Rh₄AgZnNi₂ [Ibam, No. 72] by ML-r2SCAN → predicted band gap 0.00 eV
ordered Rb₀.₅Na₁.₅SiHg₂Ir₃ [P3m1, No. 156] by ML-r2SCAN → predicted band gap 0.00 eV
Mn₃Al₁₂Pd₂Pt₄ [P2, No. 3] by ML-r2SCAN → predicted band gap 0.00 eV
ZnGa₂O₃(OH) [Pmn2₁, No. 31] by ML-r2SCAN+D4 → predicted band gap 1.32 eV
CsRaNpS₄ [I4mm, No. 107] by ML-r2SCAN+rVV10 → predicted band gap 0.48 eV
Sr₁₀Zn₄In₂GeRh₉ [P4/nmm, No. 129] by ML-r2SCAN → predicted band gap 0.00 eV
Ti₈Ni [I4/m, No. 87] by ML-vdW-DF3-opt2 → predicted band gap 0.00 eV
ordered Ga₀.₂Al₀.₈N [P2₁, No. 4] by ML-r2SCAN → predicted band gap 4.37 eV
CoVO₄ [Cc, No. 9] by ML-r2SCAN+U+rVV10 → predicted band gap 1.43 eV
Ca3ZnIn8S16 [P-4m2] by ML-r2SCAN+rVV10 → predicted band gap 1.73 eV
NaZnSnPS [R3m, No. 160] by ML-r2SCAN+rVV10 → predicted band gap 1.24 eV
ZrCo₄Ga₂ [P4₂/mnm, No. 136] by ML-r2SCAN → predicted band gap 0.00 eV
LaCdSbO [P4/nmm, No. 129] by ML-r2SCAN → predicted band gap 0.96 eV
Cu₂NiS₄ [Imma, No. 74] by ML-r2SCAN → predicted band gap 0.00 eV
PbZnHgF6 [P-31c] by ML-r2SCAN → predicted band gap 2.92 eV
Ba₃InN₃ [Cmcm, No. 63] by ML-r2SCAN → predicted band gap 0.24 eV